In place of calculations or measurements, all entries below give a machine-learned model's estimate of what the named method would yield. Some random noise has been added.

For a dopant-vacancy complex of composition BiV in Ge with an interstitial molybdenum atom attached, the incremental binding energy (separate cluster and interstitial minus the combined complex, all neutral) expected from estimated HSE06 is 2.33 eV.
Question: For Al on Si's site next to Fe on Si's site in zinc-blende SiGe (F-43m, an ordered alloy), what is the binding energy (positive if they attract) (between neutral defects) in estimated HSE06? Answer: 0.27 eV.
Modelling a vacancy of Si next to interstitial Cu in zinc-blende SiGe (F-43m, an ordered alloy) with estimated HSE06, one finds that the binding energy (positive if they attract) (between neutral defects) is 3.04 eV.
The estimated HSE06 functional places the pair binding energy (positive if bound) for neutral defects for the (Na_Ge–P_Si) defect complex in zinc-blende SiGe (chemically ordered alloy) at 2.19 eV.
Here the trapping energy (energy released when the neutral cluster binds one more neutral interstitial) for the complex formed when an interstitial niobium atom joins a vacancy with three As on neighbouring lattice sites in Ge is given by estimated HSE06 as 2.1 eV.
